Estimates for ideal, clean interfaces

a tetragonal FePt(001)/tetragonal LaOCl(001) junction was studied in ML-predicted r2SCAN+rVV10 (remark: this method failed a lab check: work of separation), where its work of separation equals 0.75 J/m².

an orthorhombic PdF<sub>4</sub>(010)/hexagonal BeO(0001)B junction was studied in ML-predicted r2SCAN+rVV10, where its work of separation equals 1.69 J/m².

TiAl(101) deposited on sinoite-type Si<sub>2</sub>N<sub>2</sub>O(010) was studied in ML-predicted r2SCAN+rVV10 (remark: this method failed its lab check), where its work of separation equals 2.57 J/m².

a hexagonal Zr<sub>5</sub>Al<sub>3</sub>C(10-10)/cubic CdTe(110) junction was studied in ML-predicted r2SCAN+rVV10 (remark: this method failed a lab check: work of separation), where its work of separation equals 1.51 J/m².